Estimates for ideal, clean interfaces

V$_{3}$S (110)/Ag$_{2}$O (110) stack; ML-estimated r²SCAN+rVV10 (remark: this method failed a lab check: work of separation); work of separation per unit area: 3.5 J/m^2
Pa (101)/Ge (111) stack; ML-estimated r²SCAN+rVV10 (remark: this method failed a lab check: work of separation); work of separation per unit area: 2.59 J/m^2
CdP$_{2}$ (100)/Gd$_{3}$NbO$_{7}$ (010) stack; ML-estimated r²SCAN+rVV10; work of separation per unit area: 0.58 J/m^2
TaNi$_{2}$ (112)/NaMgAs (001) stack; ML-estimated r²SCAN+rVV10 (remark: this method failed a lab check: work of separation); work of separation per unit area: 2.11 J/m^2
Pm-3m Ti3AlC(100) on P63/mmc Pt2B(0001); ML-estimated r²SCAN+rVV10; work of separation per unit area: 4.17 J/m^2
Cu (111)/Ta$_{2}$Ni (110) stack; ML-estimated r²SCAN+rVV10; work of separation per unit area: 4.61 J/m^2
P21/m PbTi3O7(001) on R-3m KErS2(0001); ML-estimated r²SCAN+rVV10; work of separation per unit area: 0.9 J/m^2
WB$_{2}$ (0001)/PtSi (011) stack; ML-estimated r²SCAN+rVV10; work of separation per unit area: 4.01 J/m^2
Ag (110)/Na$_{2}$PtO$_{2}$ (011) stack; ML-estimated r²SCAN+rVV10 (remark: this method failed a lab check: work of separation); work of separation per unit area: 0.72 J/m^2
YbPd (111)/CuGaS$_{2}$ (101) stack; ML-estimated r²SCAN+rVV10 (remark: this method failed a lab check: work of separation); work of separation per unit area: 2.02 J/m^2
TbMg(110) grown on Cu2ZnGeS4(001); ML-estimated r²SCAN+rVV10 (remark: this method failed a lab check: work of separation); work of separation per unit area: 2.5 J/m^2
P-62m CaAgAs(10-10) on Fm-3m NaBr(100); ML-estimated r²SCAN+rVV10; work of separation per unit area: 0.54 J/m^2
Pt(001) on TiB(101) (FeB structure); ML-estimated r²SCAN+rVV10 (remark: this method has passed no lab check, and failed one on pairs that react); interface separation energy: 5.15 J/m^2
Cu (001) in contact with SiO$_{2}$ (110) (rutile structure); ML-estimated r²SCAN+rVV10 (remark: this method failed a lab check: a work of adhesion's change between two substrates); interface separation energy: 0.93 J/m^2
Cs (100)/RuAl (110) stack; ML-estimated r²SCAN+rVV10; work of separation per unit area: 1.17 J/m^2
NdMg$_{2}$ (110)/PtGeSe (100) stack; ML-estimated r²SCAN+rVV10 (remark: this method failed a lab check: work of separation); work of separation per unit area: 2.39 J/m^2
TiN (100)/NbSe$_{2}$ (0001) stack; ML-estimated r²SCAN+rVV10; work of separation per unit area: 1.45 J/m^2
NiSi (111)/CaCl$_{2}$ (100) stack; ML-estimated r²SCAN+rVV10 (remark: this method failed a lab check: work of separation); work of separation per unit area: 0.51 J/m^2
LaCuO$_{3}$ (11$\bar{2}$0)/LiBr (110) stack; ML-estimated r²SCAN+rVV10 (remark: this method failed a lab check: work of separation); work of separation per unit area: 1.01 J/m^2
CoB (110)/cubic La$_{2}$O$_{3}$ (110) stack; ML-estimated r²SCAN+rVV10 (remark: this method failed a lab check: work of separation); work of separation per unit area: 2.14 J/m^2
Tc (0001)/TiO$_{2}$ (110) [P4$_{2}$/mnm] stack; ML-estimated r²SCAN+rVV10 (remark: this method failed a lab check: work of separation); work of separation per unit area: 1.72 J/m^2
R-3c CaCO3(10-14) on P63mc BeO(11-20); ML-estimated r²SCAN+rVV10; work of separation per unit area: 0.96 J/m^2
Pm-3m PrCd(100) on P4/nmm ZrS(001); ML-estimated r²SCAN+rVV10; work of separation per unit area: 1.4 J/m^2
Pm-3m ScAl3(100) on P4/nmm TaMoN(001); ML-estimated r²SCAN+rVV10; work of separation per unit area: 1.8 J/m^2